At the ML-r2SCAN with HSE06's shift level, Te-Zr-O glass (cation ratio Te:Zr = 52:48) (remark: a learned potential made the glass; this method failed a lab check) shows a predicted E_Tauc of 3.9 eV. According to ML-r2SCAN with HSE06's shift, amorphous Al71Y15Sr14 oxynitride with 36% N (remark: a learned potential made the glass; this method failed a lab check) has a predicted E_Tauc of 4.1 eV. According to ML-r2SCAN with HSE06's shift, lanthanum silicon tantalum oxide glass (La0.5Si0.31Ta0.19O1.845) (remark: a learned potential made the glass; this method failed a lab check) has a predicted E_Tauc of 5.4 eV. At the ML-r2SCAN with HSE06's shift level, amorphous As49Ca51 (remark: a learned potential made the glass; this method failed a lab check) shows a predicted E_Tauc of 1.8 eV. At the ML-r2SCAN with HSE06's shift level, amorphous Ta73Nb14Si13 oxide (remark: a learned potential made the glass; this method failed a lab check) shows a predicted E_Tauc of 4.6 eV. According to ML-r2SCAN with HSE06's shift, calcium silicon gallium oxide glass (Ca0.51Si0.26Ga0.23O1.375) (remark: a learned potential made the glass; this method failed a lab check) has a predicted E_Tauc of 5.0 eV. At the ML-r2SCAN with HSE06's shift level, lanthanum silicon tin oxide glass (La0.45Si0.34Sn0.21O1.775) (remark: a learned potential made the glass; this method failed a lab check) shows a predicted E_Tauc of 4.8 eV. According to ML-r2SCAN with HSE06's shift, SiBON glass (21 at.% Si, 17.2 at.% B, 50.1 at.% O and 11.8 at.% N) (remark: a learned potential made the glass; this method failed a lab check) has a predicted E_Tauc of 5.8 eV. According to ML-r2SCAN with HSE06's shift, In-Zn-W-O glass (cation ratio In:Zn:W = 80:15:5) (remark: a learned potential made the glass; this method failed a lab check) has a predicted E_Tauc of 2.3 eV. According to ML-r2SCAN with HSE06's shift, Si-B-O glass (cation ratio Si:B = 86:14) (remark: a learned potential made the glass; this method failed a lab check) has a predicted E_Tauc of 8.2 eV. At the ML-r2SCAN with HSE06's shift level, zirconium hafnium lanthanum oxynitride glass (Zr0.77Hf0.14La0.09O1.729N0.15) (remark: a learned potential made the glass; this method failed a lab check) shows a predicted E_Tauc of 4.1 eV. At the ML-r2SCAN with HSE06's shift level, Ti-S-Ag glass (31 at.% S and 23 at.% Ag, balance Ti) (remark: a learned potential made the glass; this method failed a lab check) shows a predicted E_Tauc of 2.5 eV. According to ML-r2SCAN with HSE06's shift, ZnBSiON glass (28.4 at.% Zn, 10.1 at.% B, 7.3 at.% Si, 46.7 at.% O and 7.6 at.% N) (remark: a learned potential made the glass; this method failed a lab check) has a predicted E_Tauc of 3.5 eV. According to ML-r2SCAN with HSE06's shift, aluminum zirconium silicon oxide glass (Al0.39Zr0.31Si0.3O1.805) (remark: a learned potential made the glass; this method failed a lab check) has a predicted E_Tauc of 5.6 eV. At the ML-r2SCAN with HSE06's shift level, hafnium zirconium silicon barium oxide glass (Hf0.51Zr0.22Si0.14Ba0.13O1.87) (remark: a learned potential made the glass; this method failed a lab check) shows a predicted E_Tauc of 5.5 eV. At the ML-r2SCAN with HSE06's shift level, amorphous B54Mg27Al10Si9 oxide (remark: a learned potential made the glass; this method failed a lab check) shows a predicted E_Tauc of 6.8 eV. According to ML-r2SCAN with HSE06's shift, titanium niobium hafnium oxide glass (Ti0.68Nb0.18Hf0.14O2.09) (remark: a learned potential made the glass; this method failed a lab check) has a predicted E_Tauc of 4.1 eV. At the ML-r2SCAN with HSE06's shift level, Se-Si-Sn-As glass (17 at.% Si, 12 at.% Sn and 7 at.% As, balance Se) (remark: a learned potential made the glass; this method failed a lab check) shows a predicted E_Tauc of 1.6 eV. At the ML-r2SCAN with HSE06's shift level, S-Sb-Ge-As glass (22 at.% Sb, 20 at.% Ge and 13 at.% As, balance S) (remark: a learned potential made the glass; this method failed a lab check) shows a predicted E_Tauc of 1.1 eV. According to ML-r2SCAN with HSE06's shift, amorphous H70B17P13 oxide (remark: a learned potential made the glass; this method failed a lab check) has a predicted E_Tauc of 7.1 eV. According to ML-r2SCAN with HSE06's shift, TiBON glass (28.7 at.% Ti, 9.6 at.% B, 42 at.% O and 19.8 at.% N) (remark: a learned potential made the glass; this method failed a lab check) has a predicted E_Tauc of 3.2 eV. At the ML-r2SCAN with HSE06's shift level, amorphous Nb61Ti25Hf10Ta4 oxide (remark: a learned potential made the glass; this method failed a lab check) shows a predicted E_Tauc of 4.1 eV. At the ML-r2SCAN with HSE06's shift level, niobium zirconium oxide glass (Nb0.59Zr0.41O2.295) (remark: a learned potential made the glass; this method failed a lab check) shows a predicted E_Tauc of 4.3 eV. According to ML-r2SCAN with HSE06's shift, amorphous B70Zn18Ge12 oxide (remark: a learned potential made the glass; this method failed a lab check) has a predicted E_Tauc of 5.6 eV. According to ML-r2SCAN with HSE06's shift, AlHfON glass (39.7 at.% Al, 2.1 at.% Hf, 47.1 at.% O and 11.1 at.% N) (remark: a learned potential made the glass; this method failed a lab check) has a predicted E_Tauc of 4.9 eV. At the ML-r2SCAN with HSE06's shift level, Sn-Sb-Cu glass (26 at.% Sb and 15 at.% Cu, balance Sn) (remark: a learned potential made the glass; this method failed a lab check) shows a predicted E_Tauc of 0.5 eV. According to ML-r2SCAN with HSE06's shift, amorphous Hf55Mo26Ge19 oxide (remark: a learned potential made the glass; this method failed a lab check) has a predicted E_Tauc of 4.0 eV. According to ML-r2SCAN with HSE06's shift, SnAlON glass (23.4 at.% Sn, 17.7 at.% Al, 30 at.% O and 28.9 at.% N) (remark: a learned potential made the glass; this method failed a lab check) has a predicted E_Tauc of 2.4 eV. At the ML-r2SCAN with HSE06's shift level, Hf-La-O glass (cation ratio Hf:La = 94:6) (remark: a learned potential made the glass; this method failed a lab check) shows a predicted E_Tauc of 5.5 eV. According to ML-r2SCAN with HSE06's shift, Te-Sb-Si-Se glass (10 at.% Sb, 7 at.% Si and 4 at.% Se, balance Te) (remark: a learned potential made the glass; this method failed a lab check) has a predicted E_Tauc of 0.6 eV. According to ML-r2SCAN with HSE06's shift, Te-Si-Ag-S glass (12 at.% Si, 7 at.% Ag and 4 at.% S, balance Te) (remark: a learned potential made the glass; this method failed a lab check) has a predicted E_Tauc of 0.5 eV. According to ML-r2SCAN with HSE06's shift, amorphous Se68Mg24P8 oxide (remark: a learned potential made the glass; this method failed a lab check) has a predicted E_Tauc of 4.7 eV.